# Predictions of a model fitted to DFT for real and hypothetical materials (not calculations)

Task: estimate the ML-r²SCAN result for Al2 P2 Sn1 (P2₁/c, #14) (absolute temperature 300 K).
Answer: frequency below which heat is carried (50%) 41.1 cm-1

Q: What does ML-r²SCAN give for Ag1 Al1 O2 (R3̄m, #166) (absolute temperature 300 K)?
A: The frequency below which heat is carried (50%) is 143 cm-1.

Q: What does ML-r²SCAN give for H2 Li1 O3 P1 (Pna2₁, #33) (absolute temperature 300 K)?
A: The frequency below which heat is carried (50%) is 48.5 cm-1.

Q: What does ML-r²SCAN give for In2Al3As5 (Cmc21) (at 300 K)?
A: The frequency below which heat is carried (50%) is 37.2 cm-1.